Estimated by a model fitted to DFT

According to ML-r2SCAN, the +4 state of Zr substituting Ga and migrating via a Ga vacancy in GaSb (zinc-blende) has a migration barrier of 1.88 eV.

At the ML-estimated HSE06 level, a complex of the Cl_i defect and the C-on-As substitution at nearest-neighbour separation in In0.5Ga0.5As, with In and Ga in alternate (001) planes (the real alloy is mostly random) shows a binding energy for E_F pinned at the conduction band's bottom of 0.57 eV.

According to estimated HSE06, a Te atom occupying a C site beside In on the C site in 4H-SiC (P63mc) (remark: shallow levels aren't counted) has a +3/+2 thermodynamic level (from VBM) of 0.4 eV.

At the estimated HSE06 level, the Cd_Si substitutional defect in the first coordination shell of the Hf-on-Si substitution in low quartz (SiO2) (remark: shallow levels aren't counted) shows a -1/-2 thermodynamic level (from VBM) of 3.25 eV.

According to ML-predicted HSE06, an extra, interstitial Li atom paired with a Ni_i interstitial in m-HfO2 (remark: shallow levels aren't counted) has a transition level above valence band (0/-1) of 5.23 eV.

At the ML-predicted HSE06 level, a H interstitial beside Si in place of one O atom in theta-Al2O3 (C2/m) (remark: shallow levels aren't counted) shows a transition level above valence band (+1/0) of 3 eV.

At the ML-estimated HSE06 level, sodium at a zinc site next to an extra, interstitial cobalt atom in zinc-blende ZnSe shows a neutral complex dissociation energy of 3.01 eV.

At the surrogate HSE06 level, one Mo atom in place of a host Ga atom and the Li-on-Ga substitution on neighbouring sites in monoclinic Ga2O3 shows a binding energy evaluated at the host's own trapped hole's level of -0.25 eV.

According to ML-HSE06, Zr on Si's site next to Zr on Si's site in hafnon, HfSiO4 has a binding energy (positive if they attract) (Zr_Si(-1) + Zr_Si(-1) → Zr_Si–Zr_Si(-2)) of 0.46 eV.

According to ML-estimated r2SCAN, interstitially diffusing S carrying total charge 0 in YF3 (Pnma) (orthorhombic) has a migration barrier of 0.55 eV.

At the estimated HSE06 level, one P atom in place of a host Mg atom immediately neighbouring Ti on the Mg sublattice in B1 MgO (remark: shallow levels aren't counted) shows a ε(+1/0) − E_V of 4.89 eV.

At the ML-estimated HSE06 level, the Ga_i-Mn_i complex in hexagonal GaN (remark: shallow levels aren't counted) shows a +5/+4 thermodynamic level (from VBM) of 0.56 eV.